Crystal  Symmetry  Case  Method  Remark  Result
Ti4Cu3Bi6Te3  P21/m  -  ML-r2SCAN+rVV10  -  heat of formation -0.3 eV atom⁻¹
Pm-3m Ca3BiN(110) on P63/mmc Tm(0001)  -  -  ML-r2SCAN+rVV10  this method failed a lab check  ideal work of separation 1.3 J/m2
BaAgPuCl6  P-62c  -  ML-r2SCAN+rVV10  -  m_h 25 m₀
Tl2LaCl5(101) slab  Pnma  -  ML-r2SCAN+rVV10  -  ionization energy 6.6 eV
amorphous silicon magnesium oxynitride (Mg/(Si+Mg) = 0.23, N/(N+O) = 0.16)  -  -  ML-r2SCAN+rVV10  a learned potential made the glass  Young's modulus 99 GPa
Sc4SiSeS2  P2/m  -  ML-DFT-r2SCAN  -  K_0 91 GPa
Ba2TmSbO6  C2/m  -  ML-DFT-r2SCAN  -  shear modulus 74 GPa
ordered Mg0.5Zn0.5S  Pna21  at 300 K  ML-r2SCAN+rVV10  -  κ_lat without phonon-isotope scattering 13 W m⁻¹ K⁻¹
amorphous Si0.52Te0.25In0.23  -  -  ML-r2SCAN+rVV10  a learned potential made the glass  formation energy E_f 0.0 eV atom⁻¹
Ba3Si3P2Se14  P21/c  -  ML-r2SCAN+rVV10  -  K_0 26 GPa
a-HfO2–BaGa interface  -  -  ML-DFT-r2SCAN  a learned potential made the glass  W_sep (unrelaxed) 2.1 J/m2
Cs8Al3GaHg4Cl24  P2/m  -  ML-r2SCAN+rVV10  -  heat of formation -1.8 eV atom⁻¹
LaAsF  C2/m  -  ML-r2SCAN+rVV10  -  heat of formation -2.8 eV atom⁻¹
In0.3125Al0.6875As/MgS0.8125Te0.1875 on InP(001)  -  -  ML-HSE06+SOC  this method failed a lab check  CBM of MgS0.8125Te0.1875 relative to In0.3125Al0.6875As 0.3 eV
Mo5AsB18  P3m1  -  ML-DFT (LDA)  -  shear modulus 206 GPa
Ag2Y2ZrS6  P-31m  -  ML-DFT-r2SCAN  without LO-TO splitting  highest Γ-point phonon frequency 313 1/cm
amorphous Si62La29Zr9 oxide  -  -  ML-DFT-r2SCAN  a learned potential made the glass  static k value 11
Hf4As3  C2/m  As–Hf antisite pair, charge: 0  ML-DFT-r2SCAN  -  energy cost of swapping two nearby atoms 4.9 eV
In8Se7S5  P-1  -  ML-r2SCAN+rVV10  -  predicted VBM–CBM gap 0.9 eV
β-Al0.25In0.25Ga1.5O3/β-In0.5Ga1.5O3 interface on a (010) β-Al1.25Ga0.75O3 substrate  -  -  an ML model of a dielectric-dependent hybrid+SOC  this method failed a lab check  VBM of β-Al0.25In0.25Ga1.5O3 relative to β-In0.5Ga1.5O3 0.0 eV
TlBa2PaO6  C2/m  -  ML-DFT-HSE06  -  high-frequency relative permittivity 4.3
amorphous As41Ga32S22Se5  -  -  ML-DFT-r2SCAN  a learned potential made the glass  static k value 14
Mg2Ti6NbPdPt6  Amm2  -  ML-DFT-r2SCAN  -  K_0 171 GPa
ZrRu2 on InGaAs2(110)  -  -  ML-DFT-r2SCAN  -  interfacial energy σ 0.4 J/m2